# Surrogate-model predictions (not calculations)

monoclinic ordered CaTe0.25Se0.25S0.5 [#15] was studied in ML-r2SCAN+rVV10, where its effective hole mass equals 0.71 m0. Within ML-r2SCAN+rVV10, triclinic Br2 F2 In1 K1 [#2] is found to have an effective hole mass of 2.95 m0. monoclinic F2 H14 P20 Se2 [#14] was studied in ML-r2SCAN+rVV10, where its effective hole mass equals 2.95 m0. YbCoGaO4 [R3m] was studied in ML-r2SCAN+U, where its effective hole mass equals 5.8 m0. MgMnTeO6 [P-31c] was studied in ML-r2SCAN+U, where its effective hole mass equals 4.7 m0. Within ML-r²SCAN, Sr3Si4P6 [P21/m] is found to have an effective hole mass of 0.67 m0. monoclinic As8 Bi4 O17 [#7] was studied in ML-r2SCAN+rVV10, where its effective hole mass equals 4.1 m0. Nd4Ga2O9 [P21/c] was studied in ML-r²SCAN, where its effective hole mass equals 9.7 m0. cubic B6 Co4 O13 [#217] was studied in ML-r2SCAN+U, where its effective hole mass equals 14.0 m0. triclinic Cd1 Cl2 H22 N4 P12 S2 [#2] was studied in ML-r2SCAN+rVV10, where its effective hole mass equals 7.4 m0. Within an ML model of a calculation of effective masses (r2SCAN on HSE06's structure, without spin-orbit coupling), orthorhombic Bi3 In1 Mo2 O12 [#62] is found to have an avg. mh* of 3.9 m0. Within ML-r²SCAN, cubic Au1 Ca1 P1 Sr1 [#216] is found to have an effective hole mass of 0.176 m0. monoclinic F1 H14 N1 O4 S15 [#7] was studied in ML-r2SCAN+rVV10, where its effective hole mass equals 11.1 m0. monoclinic Ba6 Cl3 P2 Sb1 [#12] was studied in ML-r2SCAN+rVV10, where its effective hole mass equals 2.94 m0. Within ML-r2SCAN+U, Cs2PuO2Cl4 [C2/m] is found to have an effective hole mass of 6.0 m0. Within ML-r2SCAN+rVV10, tetragonal ordered Mg0.75Zn0.25Te [#119] is found to have an effective hole mass of 0.86 m0.